Surrogate-model predictions

[ML-predicted HSE06] diamond-cubic Ge [Fd-3m], nearest-neighbour pair of Cl substituting for Ge and Ga on the Ge sublattice: defect-pair binding energy for Cl_Ge(+1) + Ga_Ge(-1) → Cl_Ge–Ga_Ge(0) = 1.03 eV
[ML-predicted HSE06] HfZrO4 [Pc], Te_O-O_i complex, an ordered alloy (remark: shallow levels aren't counted): transition level above valence band (+6/+4) = 0.54 eV
[ML-estimated HSE06] wurtzite GaN, Re on Ga's site next to a vacancy of Ga: binding energy associated with Re_Ga(+2) + v_Ga(-1) → Re_Ga–v_Ga(+1) = 2.4 eV
[ML-estimated HSE06] wurtzite ZnO, Cu_i-Na_i complex (remark: shallow levels aren't counted): ε(+3/+2) above the valence band maximum = 0.4 eV
[estimated HSE06] α-quartz SiO2, one B atom in place of a host Si atom next to Zn on the Si sublattice (remark: shallow levels aren't counted): -1/-2 charge-state transition energy above the VBM = 3.15 eV
[estimated r2SCAN] ZnSe, Sc_Zn-V_Zn pair with charge -1, zinc-blende: energy barrier for diffusion (excluding formation) = 1.44 eV
[surrogate HSE06] 4H-SiC [P63mc], interstitial C next to interstitial Na: pair binding energy for a Fermi level at the conduction band's bottom = 2.05 eV
[ML-estimated HSE06] bixbyite Sc2O3, nearest-neighbor pair of N replacing an O atom and a Ge atom occupying a Sc site (remark: shallow levels aren't counted): transition level above valence band (0/-2) = 4.48 eV
[surrogate HSE06] fluorite CeO2, P substituting for O paired with a Co atom at an interstitial site: neutral complex dissociation energy = 2 eV
[ML-predicted r2SCAN] Ga2O3 [C2/m], interstitial He atom carrying total charge 0, β-phase: energy barrier for diffusion (excluding formation) = 0.55 eV
[estimated r2SCAN] bulk hexagonal BN, interstitial Co atom, q = 0: long-range migration barrier = 0.23 eV
[ML-HSE06] cubic BAs [F-43m], nearest-neighbor pair of interstitial Ni and a Fe atom occupying a B site: energy gain upon Fe_B(-1) + Ni_i(0) → Fe_B–Ni_i(-1) = 0.33 eV
[ML-HSE06] cubic diamond (C), complex of Be replacing a C atom and a Be atom occupying a C site: binding energy of the pair in charge state 0 = 4.23 eV
[estimated HSE06] CaF2, Si_F + V_F complex, q = +6, fluorite-type: long-range migration barrier = 2.85 eV
[surrogate HSE06] sapphire (alumina), Ga dopant on an Al site complexed with a vanadium interstitial defect (remark: shallow levels aren't counted): transition level above valence band (+3/+2) = 2.26 eV
[estimated HSE06] ferroelectric orthorhombic HfO2, complex of substitutional La on the Hf sublattice and Nb in place of one Hf atom: E_B (neutral) = 3.43 eV
[ML-HSE06] crystalline InGaZnO4, with Ga and Zn ordered in rows, Mg_Zn substitutional defect next to the As_O substitutional defect: binding energy (Fermi level at the conduction band's bottom) = -0.18 eV
[ML-estimated HSE06] c-Si, C_Si-Co_i complex: binding energy of the pair in charge state +1 = -0.11 eV
[estimated HSE06] rutile GeO2 [P42/mnm], complex of Be replacing a Ge atom and Sc at a Ge site (remark: shallow levels aren't counted): transition level for -2/-3 relative to the VBM = 2.06 eV
[ML-estimated HSE06] CuAu-I ordered InGaAs2 [P-4m2], hafnium on the indium site next to a hydrogen interstitial, an ordered alloy (remark: shallow levels aren't counted): transition level above valence band (+2/0) = 0.48 eV
[ML-HSE06] monoclinic ZrO2 [P21/c], Na_i-O_i complex (remark: shallow levels aren't counted): ε(+2/+1) referenced to the valence band edge = 0.72 eV
[ML-estimated HSE06] wurtzite AlN, extra, interstitial N atom beside a Mg_Al substitution (remark: shallow levels aren't counted): ε(+2/+1) above the valence band maximum = 0.84 eV
[ML-predicted HSE06] bulk 2H-MoS2, first-neighbour pair formed by a single C atom replacing S and the La-on-Mo substitution (remark: shallow levels aren't counted): ε(+1/0) referenced to the valence band edge = 0.28 eV
[surrogate HSE06] rutile SnO2 [P42/mnm], single Al atom replacing Sn and Ca substituting for Sn on neighbouring sites (remark: shallow levels aren't counted): 0/-1 level relative to the VBM = 1.03 eV